Estimates, from a fitted model

Columns: ML-estimated Poisson ratio; ML-estimated thermal conductivity λ [W m⁻¹ K⁻¹]; ML-estimated bulk modulus [GPa]; ML-estimated atomic volume [Å³]; ML-estimated Vickers hardness [GPa]
SbZnAu = 0.38 23.2 80 20.7 2.62
B2CoMn2 = 0.24 20.2 200 9.02 13.3
Ta0.9Tb0.1C0.99 = 0.22 24.5 310 11.52 24.7
Dy2Al2GaNiCo3 = 0.28 15.1 110 15.81 7.3
AlZnInSe4 (I-4) = 0.26 2.15 42 25.3 2.49
FNi = 0.33 32.3 100 10.88 2.66
Ba0.2Tm0.8Fe2As2 = 0.28 2.04 80 17.26 4.70
La15B14O19 = 0.29 12.0 120 14.46 10.2
Cu2SnWSe5 = 0.27 1.83 29 23.9 2.30
SiW2 (P-31m) = 0.30 13.9 290 14.36 14.4
Cu2Ga0.18Ge0.82Se3 = 0.28 1.64 51 21.7 2.60
Hf0.96Zr0.04N = 0.26 58 260 11.57 23.7
SbSi2 = 0.23 15.0 56 23.3 5.2
Zr2InN = 0.26 21.0 160 17.10 3.28